Machine-learning estimates, not calculations

m-HfO2, nearest-neighbor pair of a F_i interstitial and manganese substituting for hafnium; ML-HSE06 (remark: shallow levels aren't counted); transition level for -3/-4 relative to the VBM 5.22 eV
4H-SiC, As_Si-S_C pair; estimated HSE06; binding energy for E_F pinned at the valence band's top -1.49 eV
wurtzite AlN [P63mc], 1NN complex of a single Mn atom replacing Al with one N atom in an interstitial position; ML-HSE06 (remark: shallow levels aren't counted); transition level for +2/+1 relative to the VBM 0.57 eV
m-ZrO2, cobalt atom at an interstitial site next to an extra, interstitial iron atom; surrogate HSE06; neutral-state association energy 0.36 eV
rock-salt MgO, complex of the Mg monovacancy and Ba occupying one Mg site at nearest-neighbour separation; surrogate HSE06 (remark: shallow levels aren't counted); energy of the 0/-1 transition above the valence band top 1.4 eV
wurtzite GaN [P63mc], complex of substitutional carbon on the nitrogen sublattice and a nitrogen interstitial; ML-predicted HSE06; binding energy (positive if they attract) (Fermi level at the conduction band's bottom) -0.2 eV
diamond cubic Si [Fd-3m], N at an interstitial site adjacent to a single Li interstitial; estimated HSE06; association energy for Li_i(+1) + N_i(0) → Li_i–N_i(+1) 0.68 eV
corundum (Al2O3), C_Al-Sn_Al pair; ML-estimated HSE06; binding energy (positive if they attract) (C_Al(-3) + Sn_Al(-1) → C_Al–Sn_Al(-4)) 1.8 eV